# Values estimated by a neural network (not simulated directly)

NbCrGe (Pnma)
functional: ML-r2SCAN
smallest principal plasma frequency: 1.4 eV

OsTi2 intermetallic (P63/mmc)
functional: ML-r2SCAN
smallest principal plasma frequency: 2.5 eV

Pd4Pt4Li (I4/mmm)
functional: ML-r2SCAN
smallest principal plasma frequency: 5.4 eV

Fe3Ta5P3C3O11 (P1)
functional: ML-r²SCAN+rVV10
smallest principal plasma frequency: 0.1 eV

silver palladium fluoride Ag4Pd5F2 (C2/m)
functional: ML-r²SCAN+rVV10
smallest principal plasma frequency: 2.3 eV

ZrTi2Fe11Sn6 intermetallic (Cmcm)
functional: ML-r2SCAN
smallest principal plasma frequency: 1.9 eV

titanium chromium zinc carbide Ti2Cr4Zn3C3 (P21/m)
functional: ML-r2SCAN
smallest principal plasma frequency: 0.8 eV

La8Ga2Bi intermetallic (C2/m)
functional: ML-r2SCAN
smallest principal plasma frequency: 1.9 eV